Surrogate-model predictions

We ran ML-estimated r2SCAN+rVV10 on Ti3Al(0001) [P63/mmc] grown on AuBr(001) [P42/ncm] (remark: this method failed a lab check: work of separation) and found that its work of separation per unit area is 1.9 J m⁻².
We ran ML-estimated r2SCAN+rVV10 on ScAl3(111) [Pm-3m] grown on CaCO3(0001) [R-3c] (remark: this method failed a lab check: work of separation) and found that its work of separation per unit area is 0.75 J m⁻².
We ran ML-estimated r2SCAN+rVV10 on TiGa3(001) [I4/mmm] grown on Nb3Si2(111) [P4/mbm] and found that its work of separation per unit area is 3.41 J m⁻².
We ran ML-estimated r2SCAN+rVV10 on W5Si3(110) [I4/mcm] grown on MgV2O6(001) [C2/m] (remark: this method failed a lab check: work of separation) and found that its work of separation per unit area is 2.12 J m⁻².
We ran ML-estimated r2SCAN+rVV10 on Pd(001) on B-ended VB2(0001) (aluminium diboride structure) (remark: this method has passed no lab check, and failed one on pairs that react) and found that its interface separation energy is 4.35 J m⁻².
We ran ML-estimated r2SCAN+rVV10 on V2GaC(10-10) [P63/mmc] grown on Cr(110) [Im-3m] and found that its work of separation per unit area is 3.26 J m⁻².
We ran ML-estimated r2SCAN+rVV10 on TaN(10-10) [P-62m] grown on TiSi2(010) [Cmcm] and found that its work of separation per unit area is 3.66 J m⁻².
We ran ML-estimated r2SCAN+rVV10 on CoSi2(111) [Fm-3m] grown on TiAl3(001) [I4/mmm] and found that its work of separation per unit area is 3.38 J m⁻².
We ran ML-estimated r2SCAN+rVV10 on Mg2Sn(111) [Fm-3m] grown on MgCl2(0001) [P-3m1] and found that its work of separation per unit area is 0.18 J m⁻².
We ran ML-estimated r2SCAN+rVV10 on NdHg(100) [Pm-3m] grown on Ni(110) [Fm-3m] and found that its work of separation per unit area is 3.79 J m⁻².
We ran ML-estimated r2SCAN+rVV10 on NbAs(103) [I41md] grown on In(110) [I4/mmm] and found that its work of separation per unit area is 1.32 J m⁻².
When PrSF(001) [P4/nmm] grown on Cu2ZnSnS4(100) [I-4] is calculated with ML-estimated r2SCAN+rVV10, the work of separation per unit area is 0.45 J m⁻².
When Ta3S2(010) [Aem2] grown on NbIr3(110) [Pm-3m] is calculated with ML-estimated r2SCAN+rVV10, the work of separation per unit area is 2.16 J m⁻².
We ran ML-estimated r2SCAN+rVV10 on LiPd(0001) [P-6m2] grown on Co(100) [Fm-3m] and found that its work of separation per unit area is 3.19 J m⁻².
We ran ML-estimated r2SCAN+rVV10 on Fm-3m LaSb(100) on I4/mcm TiSb2(110) and found that its work of separation per unit area is 1.09 J m⁻².
When TiB2(0001) [P6/mmm] grown on Pb(111) [Fm-3m] is calculated with ML-estimated r2SCAN+rVV10, the work of separation per unit area is 2.79 J m⁻².
When YCo5(11-21) [P6/mmm] grown on CaBr2(010) [Pnnm] is calculated with ML-estimated r2SCAN+rVV10 (remark: this method failed a lab check: work of separation), the work of separation per unit area is 0.73 J m⁻².
When Rh(110) [Fm-3m] grown on NbP(103) [I41md] is calculated with ML-estimated r2SCAN+rVV10, the work of separation per unit area is 4.24 J m⁻².
We ran ML-estimated r2SCAN+rVV10 on CuNbO3(110) [C2/m] grown on TeO2(101) [P41212] and found that its work of separation per unit area is 0.84 J m⁻².
When Al(100) [Fm-3m] grown on PdGa(100) [P213] is calculated with ML-estimated r2SCAN+rVV10, the work of separation per unit area is 2.16 J m⁻².
When VN(100) [Fm-3m] grown on Cu3NbSe4(100) [P-43m] is calculated with ML-estimated r2SCAN+rVV10 (remark: this method failed a lab check: work of separation), the work of separation per unit area is 1.02 J m⁻².
When Zr3Si(100) [P42/n] grown on Th(100) [Fm-3m] is calculated with ML-estimated r2SCAN+rVV10, the work of separation per unit area is 2.65 J m⁻².
When Pd(111) [Fm-3m] grown on ZrRh3(110) [Pm-3m] is calculated with ML-estimated r2SCAN+rVV10, the work of separation per unit area is 3.99 J m⁻².
We ran ML-estimated r2SCAN+rVV10 on SmRh(110) [Pm-3m] grown on Nb6C5(11-1) [C2/m] and found that its work of separation per unit area is 3.07 J m⁻².
When Ni3C(01-12) [R-3c] grown on Al4CO4(110) [Cmc21] is calculated with ML-estimated r2SCAN+rVV10 (remark: this method failed a lab check: work of separation), the work of separation per unit area is 1.39 J m⁻².
We ran ML-estimated r2SCAN+rVV10 on MgAl2O4(111) [Fd-3m] grown on InF3(01-12) [R-3c] and found that its work of separation per unit area is 1.62 J m⁻².
When MgB2(10-11) [P6/mmm] grown on TiO2(110) [P42/mnm] is calculated with ML-estimated r2SCAN+rVV10 (remark: this method failed a lab check: work of separation), the work of separation per unit area is 1.49 J m⁻².
When V2AlC(0001) [P63/mmc] grown on AlO2H(100) [Pnma] is calculated with ML-estimated r2SCAN+rVV10 (remark: this method failed a lab check: work of separation), the work of separation per unit area is 0.94 J m⁻².
When I41/amd HfSiO4(100) on Pnma BaCeO3(010) is calculated with ML-estimated r2SCAN+rVV10, the work of separation per unit area is 1.84 J m⁻².
When Tl(0001) deposited on WO3(010) is calculated with ML-estimated r2SCAN+rVV10 (remark: this method failed a lab check: a work of adhesion's change between two substrates), the interface separation energy is 0.57 J m⁻².
When LaRu2(110) [Fd-3m] grown on ZnAs(010) [Pbca] is calculated with ML-estimated r2SCAN+rVV10 (remark: this method failed a lab check: work of separation), the work of separation per unit area is 2.71 J m⁻².
When Fm-3m Au(111) on Pnma PtSi(011) is calculated with ML-estimated r2SCAN+rVV10, the work of separation per unit area is 2.4 J m⁻².